Surrogate-model predictions for real and hypothetical materials

ML-r2SCAN gives the InBi (100) surface (P4/mmm) a work function φ of 4.14 eV.
ML-r2SCAN gives Y5C3As (Cmcm) a formation energy from the elements of -0.70 eV atom⁻¹.
ML-r2SCAN predicts that amorphous Hf–Ta–Zn–O (28.3 at.% Hf, 3.3 at.% Ta, 1.7 at.% Zn and 66.7 at.% O) (remark: a learned potential made the glass) has an εs of 19.4.
ML-r2SCAN predicts that a neutral Al vacancy in Ir2TiAl (I4/mmm) (Al-rich) has a defect formation enthalpy ΔHf of 3.36 eV.
ML-r2SCAN+rVV10 with HSE06 band edges gives substitutional carbon on the arsenic site in As2Se2S (C2/m) (remark: further charges may be stable) a (0/1-) charge transition level above the VBM of 0.13 eV.
ML-r2SCAN gives ScIn3O6 (Ibam) an incompressibility of 167 GPa.
ML-r2SCAN gives NiCuAs6 (C2/m) an estimated Eg of 0.00 eV.
ML-r2SCAN gives the La3Al (10-10) surface (P6_3/mmc) a work function φ of 2.80 eV.
an ML model of a learned potential predicts that amorphous lanthanum silicon oxide (Si/(La+Si) = 0.39) has a volumetric mass density of 5.03 g/cc.
ML-r2SCAN+U gives the Fe2O3 (101) surface (Pbcn) (from the bulk band edges) an IP of 6.61 eV.
ML-r2SCAN+D3 predicts that amorphous As-Te-Sb-Ta-Se (28 at.% Te, 25 at.% Sb, 11 at.% Ta and 6 at.% Se, balance As) (remark: a learned potential made the glass) has an E_form of -0.11 eV atom⁻¹.
ML-r2SCAN predicts that Ba3Sr7GaH4Pd3 (C2/c) has an incompressibility of 23.3 GPa.